Neural-network predictions for materials that may not exist (not calculations):

compound  functional  interface energy E_int [J/m^2]
interface between YGa2 and H-terminated diamond(110)  ML-r2SCAN  0.3
interface between Sc3In and Si(100)  ML-r2SCAN  -0.7
interface between VB2 and AlGaAs2(110)  ML-r2SCAN  1.7
interface between TiPt8 and CdS(0001)  ML-r2SCAN  0.8
Ni3B on AlGaN2(000-1)  ML-r2SCAN  2.2
RhSb on CdSe(000-1)  ML-r2SCAN  0.8
IrSn2 on Si(001), with segregated Pt  ML-r2SCAN  0.4
Pd3B on ZnTe(110)  ML-r2SCAN  0.6
interface between Pd2B and Ga2AsP(001)  ML-r2SCAN  0.6
Pt7Cu on Si(001), with segregated Ge  ML-r2SCAN  -2.6
interface between NbIr3 and 3C-SiC(100)  ML-r2SCAN  1.9
interface between V and Ga2AsSb(110)  ML-r2SCAN  0.4
interface between ScRe2 and GaSb(100)  ML-r2SCAN  0.5
interface between TiS and O-terminated diamond(110)  ML-r2SCAN  -3.9
interface between NiSb and SiGe(110)  ML-r2SCAN  0.7
interface between V3Si and F-terminated diamond(111)  ML-r2SCAN  -3.0